Surrogate-model predictions

Task: estimate the ML-predicted r2SCAN result for diffusing N interstitials carrying total charge -1 in monoclinic ZrO2.
Answer: long-range migration barrier 2.01 eV

Q: What does estimated r2SCAN give for Ta_i with charge -1 in 4H-SiC?
A: The kinetic barrier to long-range diffusion is 2.21 eV.

Task: estimate the ML-estimated HSE06 result for the Ni interstitial with charge +1 in Al2O3 (corundum).
Answer: rate-limiting migration barrier 2.03 eV

Task: estimate the ML-predicted HSE06 result for interstitial W carrying total charge 0 in rhombohedral YOF.
Answer: migration barrier 1.95 eV

Task: estimate the ML-predicted r2SCAN result for migration of interstitial titanium in Y2O3 in Ia-3 (bixbyite, charge +1).
Answer: energy barrier for diffusion (excluding formation) 1.83 eV